Neural-network predictions for possibly hypothetical materials:

| crystal | space group | theory | electron effective mass [mₑ] |
|---|---|---|---|
| HfTi2Pt4In4 | I-42m | ML-r²SCAN | 1.23 |
| ZnAuF6 | P21/c | ML-r²SCAN | 5.0 |
| Pd₂NiK₂O₆ | C2/m | ML-r2SCAN+U | 1.99 |
| Cr₂Cs₃I₉ | R3̄c | ML-r2SCAN+U+rVV10 | 3.5 |
| Ti₄CrO₁₁ | P2₁/m | ML-r2SCAN+rVV10 | 3.7 |
| Ni₆Zr₂Sm₃O₁₇ | P1̄ | ML-r2SCAN+U | 2.27 |
| Fe₂Sr₅Na₄As₂S₈ | C2 | ML-r²SCAN | 4.1 |
| C14H22Cl4N2NiO10 | P-1 | ML-r2SCAN+rVV10 | 10.7 |
| AlBeBON₂ | R3m | ML-r²SCAN | 0.54 |
| C6F15N3O9 | P21 | ML-r2SCAN+rVV10 | 15.9 |
| Ra(OH)At·4H₂O | P1̄ | ML-r2SCAN+rVV10 | 0.37 |
| LaBO3 | Cmcm | ML-r²SCAN | 4.8 |
| ScAcTeO₆ | P312 | ML-r²SCAN | 0.64 |
| Mg31CdO32 | Pm-3m | ML-r²SCAN | 0.38 |
| Ge2ON2 | P21/m | ML-r²SCAN | 0.35 |
| BiZn₂O₆P | Pnma | ML-r2SCAN+rVV10 | 0.98 |
| SrSeS₃ | Pnma | ML-r2SCAN+rVV10 | 0.73 |
| Os₅Ga₆Al₄O₂₅ | P2₁/m | ML-r²SCAN | 5.0 |
| Nb2BiRu2N4O21 | C2/m | ML-r2SCAN+rVV10 | 5.9 |
| Mn₃Te₂O₈ | C2/m | ML-r2SCAN+U | 0.88 |
| C₂₃H₄₀N₂O₅ | C2 | ML-r2SCAN+rVV10 | 9.8 |
| KCrV2O7 | P2/c | ML-r2SCAN+U | 6.2 |
| BiNiLa | F4̄3m | ML-r²SCAN | 0.63 |
| InAsSe₄ | P3₁ | ML-r2SCAN+rVV10 | 0.79 |
| MoAlY₂O₆ | P2₁/c | ML-r2SCAN+U | 2.9 |
| BaSi(PO4)2 | R-3m | ML-r²SCAN | 0.55 |
| AuFrPo | Pmma | ML-r2SCAN+rVV10 | 0.29 |
| K2SrMgCl6 | P21/c | ML-r2SCAN+rVV10 | 0.43 |
| ThSrTl₂Se₄ | P2/m | ML-r2SCAN+rVV10 | 0.94 |
| C20H24N2O6 | P-1 | ML-r2SCAN+rVV10 | 6.3 |
| HfK₂Se₃ | Cmcm | ML-r2SCAN+rVV10 | 0.63 |
| VAg₃Se₂S₂ | Cmm2 | ML-r2SCAN+rVV10 | 4.8 |